# Estimates from a network trained on simulations for possibly hypothetical materials (not first-principles results)

Sc2Ca2O5 (P-3m1, trigonal) by ML-DFT-r2SCAN => mean lattice thermal conductivity with one isotope of each element at 300 K by the Boltzmann equation in r2SCAN 7.8 W/(m K)
Cu2SbAlSe4 (Cmcm), at 300 K by ML-DFT-r2SCAN => isotopically pure lattice thermal conductivity 1.62 W/(m K)
Sr3BMn2W2O12 (P1, triclinic), T = 300 K by ML-r2SCAN+U => isotopically pure lattice thermal conductivity 2.43 W/(m K)
CuGdBaTe3 (P-43m, cubic) by ML-r2SCAN+rVV10 => mean lattice thermal conductivity with one isotope of each element at 300 K by the Boltzmann equation in r2SCAN 1.29 W/(m K)
GaYLa2O6 (P2_1/c, monoclinic), T = 300 K by ML-DFT-r2SCAN => isotopically pure lattice thermal conductivity 3.24 W/(m K)
MoRb2O2S2 (C2/c, monoclinic) by ML-DFT-r2SCAN => mean lattice thermal conductivity with one isotope of each element at 300 K by the Boltzmann equation in r2SCAN 0.82 W/(m K)
Ba3Si2As4 (Fd-3, cubic) by ML-r2SCAN+rVV10 => mean lattice thermal conductivity with one isotope of each element at 300 K by the Boltzmann equation in r2SCAN 1.05 W/(m K)
Ti2CaLi2O6 (P2_12_12_1, orthorhombic) by ML-DFT-r2SCAN => mean lattice thermal conductivity with one isotope of each element at 300 K by the Boltzmann equation in r2SCAN 2.99 W/(m K)